Machine-learning estimates for materials that may not exist (not calculations)

a rhombohedral Bi2Se3 (0001)/rhombohedral InF3 (0001) heterostructure was studied in ML-r2SCAN+rVV10 with HSE06 band edges, where its valence offset (film less substrate) equals 4.32 eV.

Within ML-r2SCAN+rVV10, the (001) surface of tetragonal Ba2CaSbN (P4/mmm) is found to have a surface energy of 0.66 J/m².

A neutral rhodium vacancy in trigonal Y3Al2RhO9 (P-3m1) (Rh-rich) was studied in ML-r2SCAN, where its defect formation energy equals 2.38 eV.

triclinic Ba5Sr5LiBiTe9 (P-1) was studied in ML-r2SCAN+rVV10, where its mean electron mass equals 0.41 electron masses.

Within ML-r2SCAN with HSE06 band edges, the PdGa5/CdZnTe2 (001) contact (remark: this method failed a lab check) is found to have an electron barrier of 0.55 eV.

Within ML-r2SCAN+rVV10, Ta52Ga32Sb16 metallic glass (remark: a learned potential made the glass) is found to have a density of 12.10 g/cm³.

Within ML-r2SCAN, a neutral O vacancy in ThHfO2 (R-3m) (O-rich) is found to have a defect formation energy of 6.07 eV.

Within ML-r2SCAN, the PdCo/a-HfO2 interface, interfacial oxygen 2 nm⁻² (remark: a learned potential made the glass) is found to have a unrelaxed work of separation of 2.06 J/m².

The (101) surface of tetragonal NaZn2InS4 (I-42m) (from the bulk band edges) was studied in ML-HSE06, where its ionization potential equals 6.20 eV.

The (211) surface of tetragonal MgO2 (P4_2/mnm) was studied in ML-r2SCAN, where its surface energy equals 1.44 J/m².

Within ML-r2SCAN with HSE06 band edges, C49-TiSi2 on β-Ga2O3(100) (remark: this method failed a lab check) is found to have an electron barrier of 0.19 eV.

the crystalline Hf3Au/a-Al2O3 interface was studied in ML-r2SCAN (remark: a learned potential made the glass; this method failed a lab check), where its effective work function equals 3.72 eV.